Q: What does ML-DFT (r2SCAN) give for glassy Co39Si9B34P18 (at.%) (remark: a learned potential made the glass)?
A: The gravimetric density is 5.97 g cm⁻³.

Q: What does ML-r2SCAN+rVV10 give for glassy Y0.84Zr0.16O1.19N0.26 (remark: a learned potential made the glass)?
A: The gravimetric density is 5.12 g cm⁻³.

Task: estimate the ML-r2SCAN+rVV10 result for amorphous Sn43Zn30In27 oxide (remark: a learned potential made the glass).
Answer: gravimetric density 6.49 g cm⁻³

Q: What does ML-r2SCAN+rVV10 give for glassy Ge17Te40S43 (at.%) (remark: a learned potential made the glass)?
A: The gravimetric density is 4.12 g cm⁻³.

Task: estimate the ML-r2SCAN+rVV10 result for glassy MgO–SnO2 (69 mol% MgO, 31 mol% SnO2) (remark: a learned potential made the glass).
Answer: gravimetric density 4.55 g cm⁻³

Q: What does ML-DFT (r2SCAN) give for non-crystalline Co55Ti30P15 (at.%) (remark: a learned potential made the glass)?
A: The gravimetric density is 6.95 g cm⁻³.

Q: What does ML-r2SCAN+rVV10 give for amorphous Ga56Fe44 oxide (remark: a learned potential made the glass)?
A: The gravimetric density is 5.15 g cm⁻³.

Task: estimate the ML-r2SCAN+rVV10 result for glassy ZrO2–HfO2–Y2O3 (53.7 mol% ZrO2, 32 mol% HfO2, 14.3 mol% Y2O3) (remark: a learned potential made the glass).
Answer: gravimetric density 6.57 g cm⁻³

Task: estimate the ML-r2SCAN+rVV10 result for glassy Si0.72B0.28O1.24N0.41 (remark: a learned potential made the glass).
Answer: gravimetric density 2.28 g cm⁻³

Q: What does ML-r2SCAN+rVV10 give for glassy Ge38Se56S6 (at.%) (remark: a learned potential made the glass)?
A: The gravimetric density is 4.23 g cm⁻³.

Task: estimate the ML-r2SCAN+rVV10 result for glassy Ge43Te28Se29 (at.%) (remark: a learned potential made the glass).
Answer: gravimetric density 5.04 g cm⁻³

Q: What does ML-r2SCAN+rVV10 give for glassy ZrO2–Ta2O5 (85.1 mol% ZrO2, 14.9 mol% Ta2O5) (remark: a learned potential made the glass)?
A: The gravimetric density is 6.29 g cm⁻³.

Q: What does ML-r2SCAN+rVV10 give for glassy W18Ge26Sb31Se25 (at.%) (remark: a learned potential made the glass)?
A: The gravimetric density is 6.83 g cm⁻³.

Task: estimate the ML-r2SCAN+rVV10 result for glassy Lu48Te52 (at.%) (remark: a learned potential made the glass).
Answer: gravimetric density 8.24 g cm⁻³

Q: What does ML-r2SCAN+rVV10 give for glassy Si0.65B0.25Mg0.1O0.76N0.68 (remark: a learned potential made the glass)?
A: The gravimetric density is 2.56 g cm⁻³.

Task: estimate the ML-r2SCAN+rVV10 result for glassy Ba0.65Si0.35O0.66N0.46 (remark: a learned potential made the glass).
Answer: gravimetric density 4.89 g cm⁻³

Q: What does ML-r2SCAN+rVV10 give for glassy Y2O3–ZnO–SiO2 (53.8 mol% Y2O3, 27.7 mol% ZnO, 18.5 mol% SiO2) (remark: a learned potential made the glass)?
A: The gravimetric density is 4.96 g cm⁻³.

Task: estimate the ML-r2SCAN+rVV10 result for glassy In2O3-WO3 (molar ratio 92.3:7.7) (remark: a learned potential made the glass).
Answer: gravimetric density 6.94 g cm⁻³

Task: estimate the ML-r2SCAN+rVV10 result for glassy Hf0.83Zr0.13Si0.04O1.5N0.33 (remark: a learned potential made the glass).
Answer: gravimetric density 8.96 g cm⁻³

Q: What does ML-r2SCAN+rVV10 give for glassy Ge57Te14S29 (at.%) (remark: a learned potential made the glass)?
A: The gravimetric density is 4.49 g cm⁻³.

Task: estimate the ML-r2SCAN+rVV10 result for amorphous Si69Ca31 oxynitride with 24% N (remark: a learned potential made the glass).
Answer: gravimetric density 2.75 g cm⁻³

Q: What does ML-r2SCAN+rVV10 give for amorphous In85Zn15 oxynitride with 66% N (remark: a learned potential made the glass)?
A: The gravimetric density is 6.75 g cm⁻³.

Q: What does ML-DFT (r2SCAN) give for amorphous Co34Fe45B21 (remark: a learned potential made the glass)?
A: The gravimetric density is 7.74 g cm⁻³.

Q: What does ML-r2SCAN+rVV10 give for glassy Ga2O3–SiO2–GeO2 (41.8 mol% Ga2O3, 31.2 mol% SiO2, 27 mol% GeO2) (remark: a learned potential made the glass)?
A: The gravimetric density is 4.19 g cm⁻³.

Task: estimate the ML-r2SCAN+rVV10 result for glassy SiO2–TiO2 (86 mol% SiO2, 14 mol% TiO2) (remark: a learned potential made the glass).
Answer: gravimetric density 2.33 g cm⁻³

Task: estimate the ML-r2SCAN+rVV10 result for glassy Y2O3–La2O3 (66 mol% Y2O3, 34 mol% La2O3) (remark: a learned potential made the glass).
Answer: gravimetric density 5.47 g cm⁻³

Q: What does ML-r2SCAN+rVV10 give for glassy Ta2O5–B2O3–WO3 (35.4 mol% Ta2O5, 22 mol% B2O3, 42.5 mol% WO3) (remark: a learned potential made the glass)?
A: The gravimetric density is 5.64 g cm⁻³.

Q: What does ML-r2SCAN+rVV10 give for glassy SiO2–TiO2–ZrO2 (85 mol% SiO2, 8 mol% TiO2, 7 mol% ZrO2) (remark: a learned potential made the glass)?
A: The gravimetric density is 2.45 g cm⁻³.

Q: What does ML-r2SCAN+rVV10 give for amorphous Si75Y25 oxynitride with 54% N (remark: a learned potential made the glass)?
A: The gravimetric density is 3.52 g cm⁻³.

Task: estimate the ML-r2SCAN+rVV10 result for amorphous P55Zr45 oxide (remark: a learned potential made the glass).
Answer: gravimetric density 3.63 g cm⁻³

Task: estimate the ML-r2SCAN+rVV10 result for glassy Hf36Sb31Te33 (at.%) (remark: a learned potential made the glass).
Answer: gravimetric density 8.43 g cm⁻³

Task: estimate the ML-DFT (r2SCAN) result for non-crystalline Zr70Au12Ti10Si8 (at.%) (remark: a learned potential made the glass).
Answer: gravimetric density 7.41 g cm⁻³